# Learned estimates of DFT results for possibly hypothetical materials

* tetragonal TiRuNiZn (space group P4mm): ML-DFT-r2SCAN estimated VBM–CBM gap 0.00 eV
* triclinic VAgAsPS6 (space group P-1): ML-DFT-r2SCAN estimated VBM–CBM gap 0.81 eV
* orthorhombic Ni4Pd4Se9O3 (space group Fddd): ML-rev-vdW-DF2 estimated VBM–CBM gap 0.00 eV
* orthorhombic Na2Mg5As4 (space group Cmcm): ML-r²SCANh estimated VBM–CBM gap 2.05 eV
* triclinic GeTe7S8O32 (space group P1): ML-r²SCANh estimated VBM–CBM gap 4.16 eV
* trigonal Ce2O2(O2) (space group P-3m1): ML-DFT-r2SCAN estimated VBM–CBM gap 2.13 eV
* tetragonal BaScSi4Mo3 (space group I4mm): ML-DFT-r2SCAN estimated VBM–CBM gap 0.00 eV
* orthorhombic Li2WI2Cl4 (space group Imm2): ML-r²SCAN+U+rVV10 estimated VBM–CBM gap 1.03 eV
* Cu3Ge24Ru8Rh (space group P3): ML-DFT-r2SCAN estimated VBM–CBM gap 0.00 eV
* monoclinic Cr5P3 (space group P2_1/m): ML-DFT-r2SCAN estimated VBM–CBM gap 0.00 eV
* tetragonal Sc2MgRh5B2 (space group P4/mbm): ML-DFT-r2SCAN estimated VBM–CBM gap 0.00 eV
* rhombohedral AlPd3S (space group R-3c): ML-DFT-PBEsol estimated VBM–CBM gap 0.00 eV